Q: What does ML-r²SCAN give for a dilute Zn solute in W in Im-3m?
A: The solution energy referenced to the solute's elemental chemical potential is 1.23 eV.